formula & symmetry & system & functional & remark & result \\
\hline
In$_{0.875}$Al$_{0.125}$As$_{0.5625}$P$_{0.4375}$–In$_{0.625}$Al$_{0.375}$As$_{0.875}$P$_{0.125}$ heterointerface, coherently strained to (110)-oriented Ge & - & - & ML-HSE06+SOC & this method failed a lab check & CBM of In$_{0.625}$Al$_{0.375}$As$_{0.875}$P$_{0.125}$ relative to In$_{0.875}$Al$_{0.125}$As$_{0.5625}$P$_{0.4375}$ 0.2 eV \\
PdSi4Se8 & P-4 & - & ML-r2SCAN+rVV10 & - & average electron effective mass 1.2 m_e \\
Ru$_3$V$_2$Ge & No. 65 & - & ML-r²SCAN & - & predicted electronic band gap 0.0 eV \\
body-centered cubic tantalum metal & - & Hf at infinite dilution & ML-r²SCAN & - & ΔH$_{sol}$ (elemental solute reference) 0.5 eV \\
a-SiO$_2$/a-HfO$_2$ (oxide layer: 75% V + 25% Lu) & - & - & ML-r²SCAN & a learned potential made the glass; this method failed a lab check; the HfO2 is largely crystalline & ΔVt -0.15 V \\
Mg2Sc2Sn2O & I4/mmm & - & ML-r²SCAN & - & elastic shear modulus 42 GPa \\
ZnSc2GeO6 & R3 & - & ML-r²SCAN & - & electronic dielectric constant 4.3 \\
Ti2TeS6 & C2/m & (001) surface & ML-r2SCAN+rVV10 & - & ionization potential 6.0 eV \\
triclinic KNaY2MnSe5 & P-1 & - & ML-HSE & - & predicted electronic band gap 2.7 eV \\
1T-TaS$_2$/monolayer molybdenum ditelluride contact & - & - & ML-r2SCAN+rVV10 & - & unrelaxed interfacial cleavage energy 0.3 J/m² \\
gallium nitride (000-1)/NbPt$_2$ interface & - & - & ML-r2SCAN with HSE06 band edges & this method failed a lab check & Schottky barrier Φ$_n$ 1.2 eV \\
Al$_{19}$Ga$_5$Cu$_7$ & No. 148 & - & ML-DD-r2SCANH with spin-orbit coupling & - & predicted electronic band gap 0.5 eV \\